Estimates, from a fitted model

Columns: ML-estimated band gap [eV]; ML-estimated bulk modulus [gigapascals]; ML-estimated formation enthalpy [eV/atom]; ML-estimated linear thermal expansion coefficient [10⁻⁶/K]; ML-estimated Debye temperature θ_D [K]
Cs2ZnSn3S8 is 2.8, 21.7, -0.9, 18.2, 190
Cd0.1Zn0.9Se is 2.5, 63, -0.8, 7.9, 260
Ag2Sn2Hg5S10 is 1.2, 46.7, -0.31, 7.8, 170
BaBiBrO2 is 3.5, 40.0, -2.1, 18.1, 190
Cs2MgCu2NiO5 is 1.8, 49.9, -1.5, 16.1, 250
Rb2NaErF6 is 10.0, 38.8, -3.6, 28.0, 290
FeO6PdSm2 (space group P21/c) is 1.2, 170, -2.6, 9.5, 400
O0.01N0.99 is 7.5, 2.34, 0.12, 34.3, 87
Sb2Pb2Se2S3 is 1.1, 36.7, -0.39, 17.2, 180
SrAl2SiS6 is 4.0, 42.1, -1.5, 11.4, 330
O2Mo3Se7Br10 (space group P-1) is 1.5, 13.2, -0.59, 29.0, 140
Co6S5Cl2 is 1.1, 53, -0.61, 16.2, 290
Ir0.5Ti0.5O2 is 1.0, 262, -2.0, 5.0, 510
LaCoBi5TeO12 is 2.4, 66, -1.6, 13.4, 260
CuFe0.1Co0.9PtS4 (space group Imma) is 0.47, 108, -0.46, 9.7, 320
LaNO4 is 4.7, 71, -1.8, 16.5, 340
KBrCl2 is 2.9, 10.9, -1.2, 46.7, 150
GdGeNO2 is 4.0, 118, -2.2, 6.7, 410
Zn2Os3O7.23S0.77 is 0.36, 169, -1.2, 6.1, 370
Mo0.26W0.74S0.58Se1.42 is 1.7, 54, -0.73, 8.1, 250
CdZn4Te2Se2S is 2.1, 60, -0.74, 7.7, 230
BaGe2Se3 is 1.6, 32.9, -1.0, 15.5, 200
Y4Hf(SeO)4 is 1.3, 93, -3.0, 11.3, 310
Ag2Al2TeS3 is 2.9, 61, -0.79, 6.7, 240
SnIn2Se4 is 1.1, 39.7, -0.55, 15.6, 190
BaGePdS4 (space group Ama2) is 2.1, 33.8, -1.1, 13.2, 220
LiGaBiCl7 is 3.9, 16.5, -1.3, 25.2, 170
Al0.9Ga0.1N is 5.7, 206, -1.6, 4.1, 890
Y0.01Tb0.99AgSe2 is 1.7, 56, -1.4, 13.3, 210
CsCdInTe2.7S0.3 is 1.8, 17.6, -0.75, 21.3, 130
CdAlPO is 2.3, 99, -1.4, 6.0, 360
CsEr0.25Sm0.75MnSe3 is 1.8, 28.7, -1.6, 17.3, 170